Compound; Symmetry; Theory; Modulus of rigidity [GPa]
Rb4UO2(CO3)3; C2/c; ML-r2SCAN meta-GGA; 12.4
MnAs₂O₆; P3̄1m; ML-r²SCAN+U+rVV10; 78
Cd₆ZrSrS₃O₁₈; P4̄; ML-r2SCAN meta-GGA; 33.6
Cu2CdGeSe2S2; C2; ML-r²SCAN+rVV10; 26.6